Estimates, from a fitted model

Table. ML-estimated coefficient of thermal expansion [×10⁻⁶ K⁻¹].
PtC = 9
sodium heptafluoroniobate(V) (Na2NbF7) = 24
YBPb3W3O15 = 11